Surrogate-model predictions

When a film of trigonal PbSb2O6(10-12) on cubic PbTe(100) is calculated with ML-estimated r2SCAN+rVV10, the work of separation is 0.6 J/m². We ran ML-estimated r2SCAN+rVV10 on F-43m AlAs(100) on I41/amd Mg2NF(001) and found that its work of separation is 1.4 J/m².